Output of a DFT surrogate:

* Sc3 Y2 (I4/mmm): ML-r2SCAN shear modulus 28.0 GPa
* Sr2Zn2O2TeS (P3m1): ML-r2SCAN shear modulus 29.4 GPa
* Ba3 Ca3 N8 Si8 (Pmm2): ML-r2SCAN shear modulus 48.8 GPa
* Mg1 Zn2 (P6₃/mmc): ML-r2SCAN shear modulus 44.8 GPa